Estimates, from a fitted model

For each compound: ML-estimated bulk modulus [GPa]; ML-estimated formation enthalpy [eV/atom]; ML-estimated Debye temperature θ_D [K]; ML-estimated thermal conductivity [W/(m K)]
ZrMnTe2 is 49, -0.83, 220, 4.08
Fe0.95Mn0.045Zn0.0005Mg0.0045CO3 is 120, -1.58, 510, 4.21
ReTe4 is 37, -0.06, 150, 2.53
RbTaGe2O7 is 74, -2.36, 360, 1.86
Ir2Se3 [Pnma] is 140, -0.37, 290, 5.8
cubic Cu0.69Mn0.31 [Fm-3m] is 100, -0.02, 330, 56
BaZn(CO3)2 is 68, -2.12, 360, 1.95
B6Sb is 150, -0.11, 840, 47.7
Mg0.98Mn0.02O2Na2 is 73, -2.12, 550, 6.5
monoclinic LiHoSi2O6 [C2/c] is 110, -3.33, 540, 3.75
Rh1.6Pb1.4 is 120, -0.17, 230, 18.8
CsLaW2O8 is 80, -2.68, 270, 2.13
ZrN0.9506O0.0194 is 230, -1.94, 560, 68
FeBi2 is 61, 0.13, 160, 5.4
monoclinic FeZn(SiO3)2 [C2/c] is 130, -2.57, 540, 3.69
Cd0.64Sr0.36F2 is 74, -3.05, 310, 2.07